# Estimates from a network trained on simulations for possibly hypothetical materials (not first-principles results)

At the ML-r2SCAN level, orthorhombic Zr$_3$GaSn$_3$Se$_5$ (space group No. 65) shows an interband ε2 (5 eV) of 9.

At the ML-r2SCAN level, trigonal Na$_9$Ga$_5$GeO$_{14}$ (space group No. 156) shows a vibrational free energy (1000 K) of -241 meV/atom.

At the ML-r2SCAN+rVV10 level, orthorhombic Cs$_4$CuHgTeAs$_3$ (space group No. 52) shows a vibrational free energy (600 K) of -272 meV/atom.

According to ML-r2SCAN, monoclinic CsBiW$_2$O$_8$ (space group No. 12) (at 300 K) has a tunnelling percent of conductivity of 35.

At the ML-r2SCAN level, rhombohedral Ni$_2$Ru$_4$Sn (space group No. 166) shows a lead of parallel spins over the best other order of -1 meV per magnetic atom.

According to ML-r2SCAN + spin-orbit coupling, tetragonal SbAsH$_{28}$C$_{18}$Br$_2$ (space group No. 88) has a conduction spin splitting of 0 meV.

According to ML-r2SCAN, trigonal RhIr$_2$ (space group No. 164) has a reflectance (550 nm) of 78 %.

According to ML-r2SCAN and r2SCAN+rVV10, monoclinic K$_{28}$Zn$_7$TeAs$_{15}$ (space group No. 3) has a highest polar longitudinal frequency of 277 cm-1.